Estimates, from a fitted model

# ML-estimated volume per atom [Å³]; ML-estimated Hill shear modulus [gigapascals]; ML-estimated Debye temperature [K]; ML-estimated melting temperature [kelvins]
Mn2Ag3O4 12.93 30.1 264 1381
BaNaPO4 13.96 33.3 385 1511
Ho3CsGe2O8F2 (C2/c, no. 15) 14.95 47.2 357 1939
C14S4Br3 17.95 6.0 191 634
Lu2Te3MoO12 13.77 35.5 295 1250
Li2Ni3P2O10H2 (C2/m, no. 12) 9.57 51 570 1324
Mg3Er (Cmcm, no. 63) 24.2 27.1 308 1071
Ba17Yb16Ni8Pd4O57 14.07 53 335 1943
Nd3CuTlS7 22.6 30.6 260 1430
Ti2NiHgO6 (C2/c) 11.19 60 402 1496
Ti3Mg2K10Cl26 27.1 9.2 218 709
HgCs2Br2P2O12 (Pnnm, no. 58) 17.37 14.1 220 765
KCsO 26.1 8.5 161 848
Li3YO3 10.49 67 657 1722
Re2N2ClO0.27F8.73 16.79 6.7 156 408
Bi0.9Ir0.1Cl3 (Pnma, no. 62) 27.4 9.1 149 568